Estimates, from a fitted model

props['CsLiO4W']['ML-estimated band gap'] = '5.5 electron volts'